Estimated by a model fitted to DFT

estimated r2SCAN+rVV10 gives Ta(110)/Si2N2O(110) (remark: this method failed its lab check) a work of separation of 2.64 J/m^2.
estimated r2SCAN+rVV10 gives the Pnnm NiSb2(101)/Im-3m Cr(110) interface a work of separation of 2.57 J/m^2.
estimated r2SCAN+rVV10 predicts that the P6_3/mmc Hf(10-11)/C2/m Pt3Si(110) interface has a work of separation of 5.12 J/m^2.
estimated r2SCAN+rVV10 gives the P-62m TaN(11-20)/Fm-3m NdSe(100) interface a work of separation of 2.09 J/m^2.
estimated r2SCAN+rVV10 gives Fm-3m NaH(100) on Pm-3m Ca3BiN(100) a work of separation of 0.48 J/m^2.
estimated r2SCAN+rVV10 predicts that the Fm-3m PbS(100)/Pbca PdSe2(001) interface has a work of separation of 0.46 J/m^2.
estimated r2SCAN+rVV10 predicts that the Pm-3m Ni3Si(100)/I4/mmm Dy2O2Te(103) interface (remark: this method failed a lab check: work of separation) has a work of separation of 1.95 J/m^2.
estimated r2SCAN+rVV10 predicts that the P-6m2 MoC(10-11)/P4_2/mnm TiO2(100) interface (remark: this method failed a lab check: work of separation) has a work of separation of 1.67 J/m^2.
estimated r2SCAN+rVV10 predicts that the P4_2/nmc Nb4O5(100)/P6_3/mmc BaNiO3(11-20) interface (remark: this method failed a lab check: work of separation) has a work of separation of 3.4 J/m^2.
estimated r2SCAN+rVV10 gives R-3m PtCoO2(0001) on Fm-3m InTe(110) a work of separation of 3.17 J/m^2.
estimated r2SCAN+rVV10 gives the Fm-3m NaCl(100)/Pnnm In4Se3(010) interface a work of separation of 0.17 J/m^2.
estimated r2SCAN+rVV10 gives P21/m V2O5(001) on I4/mmm Ba2PbO4(112) a work of separation of 0.6 J/m^2.